Compound & Space group & Case & Theory & Result \\
\hline
As$_2$Hg$_3$O$_{18}$V$_4$ & R-3 & - & ML-r2SCAN & predicted band gap 2.38 eV \\
GdS$_5$ & Cmcm & (101) face & ML-r²SCAN+rVV10 & γ$_{surf}$ 0.27 J/m² \\